Neural-network predictions for materials that may not exist (not simulated directly).

[ML-r2SCAN] Al3Ca/amorphous Al2O3 interface (remark: a learned potential made the glass; this method failed a lab check): effective work function (EWF) = 3.38 eV
[ML-r²SCAN+rVV10 with HSE06 band edges] cubic CdS(100) on top of TaON(100): VBO (film relative to the substrate) = 1.22 eV